Formula; Space group; Theory; Result
Al2Te3; R-3c; ML-HSE; electronic permittivity 11
Ag2As2Se3S3; P-1; ML-HSE; electronic permittivity 6.6
Sr11HfTi9CrO33; C2/m; ML-HSE; electronic permittivity 5.1
Gd3Zr2Cu6As5O20; I-43m; ML-r²SCAN; electronic permittivity 5.2
rubidium potassium aluminum fluoride (RbK2Al3F12); R-3m; ML-HSE; electronic permittivity 1.9
BaMnOS; P63mc; ML-HSE; electronic permittivity 4.3
NaCdSiO3(OH); P212121; ML-HSE; electronic permittivity 2.8
Rb4TaV2PN8; I-42d; ML-r²SCAN; electronic permittivity by r2SCAN 6.5
lithium mercury niobium sulfide (LiHgNbS4); I-4; ML-r²SCAN; electronic permittivity by r2SCAN 6.0
BaCd2O3; Immm; ML-r²SCAN; electronic permittivity 4.9
HoSeF; P4/nmm; ML-HSE; electronic permittivity 5.9
potassium tin bromide (K2SnBr6); P41; ML-r²SCAN and r²SCAN+rVV10; electronic permittivity 3.4
HSmGeO4; Pnma; ML-r²SCAN; electronic permittivity 3.3
YZn3P3; P63/mmc; ML-HSE; electronic permittivity 11
CsAlP2Se3S4; C2; ML-r²SCANh; electronic permittivity 4.4
barium strontium sulfide (Ba3SrS4); Cmmm; ML-HSE; electronic permittivity 4.3
strontium magnesium arsenide (Sr2MgAs2); Cmc21; ML-HSE; electronic permittivity 7.3
PtSb2S4; C2/m; ML-r²SCAN and r²SCAN+rVV10; electronic permittivity 11
CuHf2TeO6; P1; ML-HSE; electronic permittivity 4.7
barium lanthanum fluoride (BaLa2F8); C2/m; ML-HSE; electronic permittivity 2.5
mercury magnesium sulfide (HgMg2S3); Cc; ML-HSE; electronic permittivity 4.7
Ba5Si8O21; C2/c; ML-PBE0; electronic permittivity 2.5
magnesium aluminum vanadium oxide (MgAlVO4); Imma; ML-HSE; electronic permittivity 3.5
CuSO4; Pnma; ML-r²SCAN and r²SCAN+rVV10; electronic permittivity 3.6